# Predictions of a model fitted to DFT for possibly hypothetical materials (not first-principles results)

compound  symmetry  functional  cell volume per atom [Å^3/atom]
Ti4NiAuN2  P-6m2  ML-r²SCAN  12.6
Sr2Pd6ZnP  R-3m  ML-r²SCAN  20.3
HfZnF6  P-1  ML-r2SCAN+U  14.3
La4AuGe  P4/mmm  ML-r²SCAN  30.9
TaNiTe4  Pmn21  ML-r2SCAN+rVV10  25.8
Ca2BiCoO5  P21/c  ML-r2SCAN+U  13.5
PbV6Te8  P-3  ML-r²SCAN  25.1
Hf2SiAs3  P-4m2  ML-r2SCAN+rVV10  18.1
Nb3C2  P6322  ML-r2SCAN+rVV10  13.0
CoZn5Pb2Bi2Se4  Cm  ML-r²SCAN  25.1
Sr3InN  Pm-3m  ML-r²SCAN  30.0
AcSi32MoHAu  P21  ML-r²SCAN  19.5
HfCoSi  P4/nmm  ML-r²SCAN  14.5
Mg14Ti5AlPd3W  P4/mmm  ML-r²SCAN  18.5
Rh3InAs3  P1  ML-r2SCAN+rVV10  17.4
CuAlS  P-1  ML-r²SCAN  17.0